Properties predicted by machine learning for real and hypothetical materials (not calculations).

When amorphous Pt56Al44 oxide is calculated with an ML model of a learned potential, the mass density ρ_m is 4.3 g/cm^3.
We ran an ML model of a learned potential on non-crystalline Si18Ta13.8Al3.5O42N22.6 and found that its mass density ρ_m is 4.9 g/cm^3.
When non-crystalline gallium-arsenic-tellurium-selenium (8 at.% Ga, 42 at.% As, 32 at.% Te and 18 at.% Se) is calculated with an ML model of a learned potential, the mass density ρ_m is 5.0 g/cm^3.
When amorphous Sb24Ge9Se67 is calculated with an ML model of a learned potential, the mass density ρ_m is 4.8 g/cm^3.